Estimates for ideal, clean interfaces

ML-r2SCAN+rVV10 predicts that Y(0001) on CaCO3(10−14) (calcite structure) (remark: this method failed a lab check: a work of adhesion's change between two substrates) has a separation work of 1 J/m².

ML-r2SCAN+rVV10 gives Zr-terminated SrZrO3(101) covered by Ba(110) (remark: this method failed a lab check: a work of adhesion's change between two substrates) a separation work of 1.3 J/m².

ML-r2SCAN+rVV10 gives cubic ZrIr3(111) on top of tetragonal MoSi2(001) an ideal work of separation (W_sep) of 4.4 J/m².

ML-r2SCAN+rVV10 predicts that body-centered tetragonal In(110) on top of fcc Au(110) has an ideal work of separation (W_sep) of 2.1 J/m².

ML-r2SCAN+rVV10 gives hexagonal Ti(0001) on top of tetragonal NiSi3P4(102) (remark: this method failed a lab check: work of separation) an ideal work of separation (W_sep) of 3.7 J/m².

ML-r2SCAN+rVV10 gives hexagonal LaZn5(0001) on top of orthorhombic Cu2GeTe3(121) an ideal work of separation (W_sep) of 1.6 J/m².

ML-r2SCAN+rVV10 predicts that I-4 Ni3P(110) on Pm-3n Mo3Ga(110) has an ideal work of separation (W_sep) of 4.4 J/m².

ML-r2SCAN+rVV10 gives P42/mnm Ti2N(110) on P4/mmm PdHg(110) an ideal work of separation (W_sep) of 3.2 J/m².